Estimates from a network trained on simulations for materials that may not exist:

[ML-r2SCAN+rVV10] trigonal Sb2Te(0001)/orthorhombic AlGaN2(110) [wurtzite (10-10)] stack, lattice match 2 (remark: this method failed a lab check): work of separation = 0.62 J/m²
[ML-r2SCAN meta-GGA] amorphous hafnium oxide with a crystalline Nb3MoC4 metal gate, interfacial oxygen 7 nm⁻² (remark: a learned potential made the glass; this method failed a lab check): effective work function = 4.39 eV
[ML-r2SCAN meta-GGA] LaYMg13Re2O20 (space group P2_1): static dielectric constant = 15.7
[ML-r2SCAN+U, with HSE06's ε∞] Ba3ZnCdO5 (barium zinc cadmium oxide) (space group P4/nmm): static dielectric constant = 22.1
[ML-r2SCAN+U] Cu3MnInSnS6 (space group C2): shear modulus = 26.0 GPa
[ML-r2SCAN meta-GGA] MnV2O6 (manganese vanadium oxide) (space group P6_1), neutral Mn vacancy (Vac_Mn), Mn-rich limit: formation energy = 5.20 eV
[an ML model of a dielectric-dependent hybrid+SOC] β-Al0.5In0.25Ga1.25O3/β-AlGa0.75In0.25O3, strained to β-Al0.25Ga1.75O3 (010) (remark: this method failed a lab check): electron barrier from the first layer into the second = 0.40 eV
[ML-r2SCAN+rVV10] Si–Zr–B–Ti–O glass (21.4 at.% Si, 6.4 at.% Zr, 3.4 at.% B, 2.7 at.% Ti and 66.1 at.% O) (remark: a learned potential made the glass): Young's modulus = 63 GPa
[ML-HSE06 hybrid DFT] TiTaN3 (space group Cmcm), Ta on N's site (remark: further charges may be stable): transition level above valence band (+1/0) = 0.79 eV
[ML-r2SCAN+rVV10] C14Na18Cl2P2 (space group Fdd2): formation energy = -0.22 eV/atom
[ML-r2SCAN+U] K3Mg2CoF9 (space group Pm): hole mass = 35 m_e
[ML-r2SCAN meta-GGA] Na2CaPaS4 (sodium calcium protactinium sulfide) (space group P2/m): formation energy = -1.91 eV/atom